amorphous Ca48Mg47Y5 oxide
functional: ML-r²SCAN+rVV10
remark: a learned potential made the glass
ΔE_form: -3.0 eV/atom